# Learned estimates of DFT results for materials that may not exist (not simulated directly)

When InAs0.9375P0.0625/In0.1875Al0.8125As0.0625P0.9375 on GaAs(001) is calculated with ML-HSE06 with spin–orbit coupling (remark: this method failed a lab check), the valence-band offset (InAs₀.₉₃₇₅P₀.₀₆₂₅ minus In₀.₁₈₇₅Al₀.₈₁₂₅As₀.₀₆₂₅P₀.₉₃₇₅) is 1.1 eV.